Q: What does ML-r²SCAN with HSE06 band edges give for Rh on H-terminated diamond(111) (remark: this method failed a lab check)?
A: The electron Schottky barrier is 4.6 eV.

Task: estimate the ML-r²SCAN with HSE06's shift result for amorphous Si57Te43 oxide (remark: a learned potential made the glass; this method failed a lab check).
Answer: predicted E<sub>g</sub> (Tauc) 3.9 eV

Task: estimate the ML-r²SCAN with hybrid band edges result for the a-GaLuO<sub>3</sub>/Ga<sub>2</sub>AsP interface (remark: a learned potential made the glass; this method failed a lab check).
Answer: conduction-band offset ΔE<sub>c</sub> (insulator minus the semiconductor) 0.6 eV

Q: What does ML-r²SCAN give for LaPd<sub>4</sub>CuIn<sub>2</sub> (R-3m)?
A: The predicted band-gap energy is 0.0 eV.

Q: What does an ML model of the study of adsorption in HSE06 (starting from r²SCAN's structures) give for the (111) ZnGe<sub>2</sub> surface (Cmcm)?
A: The hydrogen adsorption energy calculated with the HSE06 hybrid functional is 0.1 eV.

Q: What does ML-r²SCAN give for ScSrAu (Cmcm)?
A: The E<sub>f</sub> is -0.5 eV atom⁻¹.

Task: estimate the ML-r²SCAN result for a Ni<sub>3</sub>Ge/CdTe(001) stack.
Answer: interfacial energy per unit area (γ<sub>int</sub>) 1.1 J m⁻²

Task: estimate the ML-r²SCAN result for lanthanum scandium borate (LaSc<sub>3</sub>(BO<sub>3</sub>)<sub>4</sub>) (P-1).
Answer: predicted band-gap energy 4.9 eV